Machine-learning estimates, not calculations

Task: estimate the ML-r2SCAN result for titanium migration by the interstitial mechanism in SnO2 (space group P42/mnm) (rutile, charge +2).
Answer: energy barrier for diffusion (excluding formation) 1.1 eV